Estimated by a model fitted to DFT

Formula; Case; Method; Binding energy E_b for Fermi energy at mid-gap (isolated defects minus complex) [eV]
hexagonal La2O3; (C_La + Al_La) complex; ML-estimated hybrid DFT (HSE06); 0.58